{"compound": "InBi2", "space_group": "#205", "system": "(110) slab", "method": "ML-RPBE", "DFT-RPBE adsorption energy E_ads of N [eV]": 1.57}
{"compound": "CaCdSi2P4", "space_group": "C2", "system": "(100) surface", "method": "ML-r2SCAN", "surface energy per unit area [J/m²]": 0.74}
{"compound": "LiCa2CuN2", "space_group": "#136", "system": "300 K", "method": "ML-r2SCAN", "phonon thermal conductivity of the isotopically pure crystal [W m-1 K-1]": 9.1}
{"compound": "Y2SiIrO7", "space_group": "I-4", "method": "ML-DD-r2SCANH with spin-orbit coupling", "predicted Eg [eV]": 2.12}
{"compound": "Bi4Ta2O11", "space_group": "#2", "method": "ML-r2SCAN", "ε(0)": 67}
{"compound": "bilayer GaTiTe", "method": "ML-r2SCAN+rVV10", "remark": "this method failed a lab check", "separation work [J/m²]": 0.398}
{"compound": "single-layer molybdenum diselenide on a niobium disulfide electrode", "method": "ML-r2SCAN+rVV10", "energy per unit area to separate the interface into unrelaxed slabs [J/m²]": 0.36}
{"compound": "Y2Mn2O3S2", "space_group": "#119", "method": "ML-r2SCAN", "hole eff. mass [m_0]": 3.00}
{"compound": "La2Rh4SnAs3", "space_group": "#115", "method": "ML-r2SCAN", "ħω_p [eV]": 3.45}
{"compound": "LiPd3In4", "space_group": "#229", "method": "ML-r2SCAN", "formation energy from the elements [eV per atom]": -0.53}
{"compound": "La0.5Y0.5ScO3/Ba0.5Sr0.5TiO3 heterojunction, pseudomorphic on SrSnO3(001)", "method": "an ML model of a dielectric-dependent hybrid with spin–orbit coupling", "remark": "this method failed a lab check", "valence band lineup (La0.5Y0.5ScO3 measured from Ba0.5Sr0.5TiO3) [eV]": -0.38}
{"compound": "bcc Ta", "system": "single aluminum impurity atom", "method": "ML-r2SCAN", "enthalpy of solution from the pure element [eV]": -0.41}